Estimated by a model fitted to DFT

orthorhombic Sr₃Sn₂O₇(100) covered by monoclinic Ni₃Sn₄(001) by surrogate r2SCAN+rVV10 (remark: this method failed a lab check: work of separation) -> work of separation 0.85 J/m²
orthorhombic PtGe(101) covered by hexagonal Ru(10-10) by surrogate r2SCAN+rVV10 -> work of separation 4.04 J/m²
tetragonal SrHCl(001) covered by tetragonal AlInP₂(112) [zincblende (110)] by surrogate r2SCAN+rVV10 -> work of separation 0.44 J/m²
P-3m1 CaCd2As2(0001) on P-3m1 AgScSe2(10-10) by surrogate r2SCAN+rVV10 -> work of separation 0.53 J/m²